Machine-learning estimates for real and hypothetical materials (not first-principles results):

formula & theory & remark & interfacial work of separation [J m-2] \\
\hline
orthorhombic BaBr2(001)/tetragonal Ba2PbO4(112) interface & ML-r²SCAN+rVV10 & this method failed a lab check & 0.8 \\